Approximate values: calculated results with some random noise added.

For reference, the approximate r²SCAN segregation energy per defect for the Cu Σ27(115) GB with S segregated to the large-volume substitutional site in the 2× supercell is about -1.1 eV.
Within the approximate r²SCAN+rVV10 with HSE06 band edges approximation, the hole barrier for the hexagonal BaAg5(10-10)/monoclinic zirconia(110) interface (remark: this method failed a lab check: a barrier's change between two metals on one substrate) takes the value about 4.3 eV.
For the segregation energy (from the interior of Si0.75Ge0.25) for the Si-on-Si0.75Ge0.25(001) heterojunction with Mg incorporated on an interfacial Ge or Si lattice site (0.83×10¹⁴ cm⁻²) (remark: the alloy is an ordered stand-in), the approximate r²SCAN value is about 0.1 eV.
In this work, the top of the highest hop in which the guest moves for V_La-mediated Fe_La diffusion in lanthanum sesquioxide (La2O3) (P-3m1, no. 164, hexagonal, q = -3, unpaired electrons: 5) at the approximate HSE level is 1.10 eV.
With approximate HSE, the metastable transition level below conduction band (0/-1) for the complex formed by a Si monovacancy and the H interstitial in sinoite (disilicon dinitride oxide) (remark: the host may rearrange around v_Si–H_i(0); the host may rearrange around v_Si–H_i(-1); v_Si–H_i(0) may not be converged) is 5.20 eV.
